Approximate values from a learned model

Within ML-HSE, IrSiAs3 (Pc) is found to have an estimated band gap of 1.13 eV.
Within ML-HSE, C20H20S4Sn (I-4) is found to have an estimated band gap of 3.97 eV.
Within ML-HSE, V3Ta22S47 (P31m) is found to have an estimated band gap of 0.00 eV.
Within ML-HSE, Zr9PRhN5O (R-3m) is found to have an estimated band gap of 0.00 eV.
C14H8CuF4N4O4 (P-1) was studied in ML-HSE, where its estimated band gap equals 3.89 eV.
Within ML-G0W0 with spin-orbit coupling, Ba12Al14O33 (P1) is found to have an estimated band gap of 5.17 eV.
Ag2HgZrO4 (I-4) was studied in ML-HSE, where its estimated band gap equals 1.29 eV.
Within ML-HSE, Ga2NiP6O19 (Pccn) is found to have an estimated band gap of 5.70 eV.
Sr2YAg5S6 (C2/m) was studied in ML-G0W0 with spin-orbit coupling, where its estimated band gap equals 2.38 eV.
Within ML-HSE06 with spin-orbit coupling, TiZn6SeO11 (P-1) is found to have an estimated band gap of 3.17 eV.
Within ML-GW (G0W0@r²SCAN), ZrCd2SnN4 (Pmm2) is found to have an estimated band gap of 1.34 eV.
Within ML-HSE, ordered Cs1.5Li1.5Sb0.5P0.5 (R-3m) is found to have an estimated band gap of 1.43 eV.
Ga3BC (P63cm) was studied in ML-HSEsol, where its estimated band gap equals 0.21 eV.
Sc3AlN2 (P63/mmc) was studied in ML-HSE, where its estimated band gap equals 0.00 eV.
AsNS (P21/c) was studied in ML-HSE, where its estimated band gap equals 2.72 eV.
Sc3GaO (C2/m) was studied in ML-HSE, where its estimated band gap equals 0.00 eV.
CaEu3V4O12 (Pm) was studied in ML-HSE, where its estimated band gap equals 0.04 eV.
Within ML-GW (G0W0@r²SCAN), cesium cadmium triiodide (CsCdI3) (P63/mmc) is found to have an estimated band gap of 4.18 eV.
Within ML-HSE, ordered Sr0.5Ca0.5LaOCl3 (P4mm) is found to have an estimated band gap of 5.65 eV.
C15H16FeO2 (P21) was studied in ML-GW (G0W0@r²SCAN), where its estimated band gap equals 5.27 eV.
Within ML-HSE, hoernesite (Mg3(AsO4)2·8H2O) is found to have an estimated band gap of 6.24 eV.
Within ML-HSE, GeClF (Pnma) is found to have an estimated band gap of 4.64 eV.
Within ML-HSE, CsSbSe2 (P21/m) is found to have an estimated band gap of 1.85 eV.
Within ML-HSE, La4Mg6O19 (Cm) is found to have an estimated band gap of 4.66 eV.